Machine-learning estimates for real and hypothetical materials (not calculations).

With ML-r2SCAN meta-GGA, we obtain for GeAu in Pmmn an imaginary part of the interband dielectric function at 1.25 eV of 38.5.
With ML-r2SCAN meta-GGA, we obtain for Sc2Nb4Zn3C3 in C2/c an imaginary part of the interband dielectric function at 1.25 eV of 28.8.
Calculations on YTi2Pd9 in P4/mmm with ML-r2SCAN meta-GGA yield an imaginary part of the interband dielectric function at 1.25 eV of 27.8.
With ML-r2SCAN meta-GGA, we obtain for Zr5Co2NiP7 in P-6m2 an imaginary part of the interband dielectric function at 1.25 eV of 28.1.
Calculations on V4AlO2Sb in P-6m2 with ML-r2SCAN meta-GGA yield an imaginary part of the interband dielectric function at 1.25 eV of 26.9.
Calculations on MoMnFeAl in F-43m with ML-r2SCAN meta-GGA yield an imaginary part of the interband dielectric function at 1.25 eV of 35.2.
Calculations on TaPd6Sb in P4/mmm with ML-r2SCAN meta-GGA yield an imaginary part of the interband dielectric function at 1.25 eV of 32.6.
Calculations on PbPaTe in P6_3mc with ML-r2SCAN meta-GGA yield an imaginary part of the interband dielectric function at 1.25 eV of 17.1.
With ML-r2SCAN meta-GGA, we obtain for CaMgIn2 in Pnma an imaginary part of the interband dielectric function at 1.25 eV of 37.2.
With ML-r2SCAN meta-GGA, we obtain for ScBe5N6 in C2/m an imaginary part of the interband dielectric function at 1.25 eV of 4.16.
With ML-r2SCAN meta-GGA, we obtain for La4Ag2Bi in P-1 an imaginary part of the interband dielectric function at 1.25 eV of 29.0.
With ML-r2SCAN+rVV10, we obtain for YIrBi3 in Pmn21 an imaginary part of the interband dielectric function at 1.25 eV of 27.8.
Calculations on Zr3Cr4Cu2Sb3Pb3 in C2/m with ML-r2SCAN meta-GGA yield an imaginary part of the interband dielectric function at 1.25 eV of 23.6.
Calculations on Cu4Sn15Bi5Rh12 in P6/mmm with ML-r2SCAN meta-GGA yield an imaginary part of the interband dielectric function at 1.25 eV of 31.3.
With ML-r2SCAN meta-GGA, we obtain for Sc5H5Ir9Rh6 in Pc an imaginary part of the interband dielectric function at 1.25 eV of 34.9.
With ML-r2SCAN meta-GGA, we obtain for Zr3TaN4 in P4/nmm an imaginary part of the interband dielectric function at 1.25 eV of 7.8.
With ML-r2SCAN meta-GGA, we obtain for ZrZnGa in Pnma an imaginary part of the interband dielectric function at 1.25 eV of 22.9.
Calculations on BaLaAu2In2 in P-3m1 with ML-r2SCAN meta-GGA yield an imaginary part of the interband dielectric function at 1.25 eV of 21.0.
With ML-r2SCAN meta-GGA, we obtain for Ca13Ga4Ni6Bi3Pt2 in P4mm an imaginary part of the interband dielectric function at 1.25 eV of 21.4.
Calculations on CaAu2Ga6 in P4/mmm with ML-r2SCAN meta-GGA yield an imaginary part of the interband dielectric function at 1.25 eV of 51.3.
With ML-r2SCAN meta-GGA, we obtain for Sc3PdAs7 in Cmcm an imaginary part of the interband dielectric function at 1.25 eV of 28.1.
With ML-r2SCAN meta-GGA, we obtain for Zr6IrGe2 in P-62m an imaginary part of the interband dielectric function at 1.25 eV of 28.4.
Calculations on MgAlPtCo in F-43m with ML-r2SCAN meta-GGA yield an imaginary part of the interband dielectric function at 1.25 eV of 29.8.
With ML-r2SCAN meta-GGA, we obtain for Zn2SiPd12 in I4_1/a an imaginary part of the interband dielectric function at 1.25 eV of 34.7.
With ML-r2SCAN meta-GGA, we obtain for BaSc22NiAg15Pt2 in R-3m an imaginary part of the interband dielectric function at 1.25 eV of 20.3.
Calculations on MgFe3Co3Pd in I4mm with ML-r2SCAN meta-GGA yield an imaginary part of the interband dielectric function at 1.25 eV of 27.1.
Calculations on TiCr in Imma with ML-r2SCAN meta-GGA yield an imaginary part of the interband dielectric function at 1.25 eV of 30.2.
With ML-r2SCAN meta-GGA, we obtain for La2Zn2Ge5TePt5 in P1 an imaginary part of the interband dielectric function at 1.25 eV of 23.6.
Calculations on Ni2YGa in Pmmn with ML-r2SCAN meta-GGA yield an imaginary part of the interband dielectric function at 1.25 eV of 27.0.
Calculations on Cu2RuSnC in P4/mmm with ML-r2SCAN meta-GGA yield an imaginary part of the interband dielectric function at 1.25 eV of 29.0.
Calculations on MgZn8Cu9Pt2 in Cm with ML-r2SCAN meta-GGA yield an imaginary part of the interband dielectric function at 1.25 eV of 22.7.
With ML-r2SCAN meta-GGA, we obtain for Sr2SbAl in Amm2 an imaginary part of the interband dielectric function at 1.25 eV of 7.3.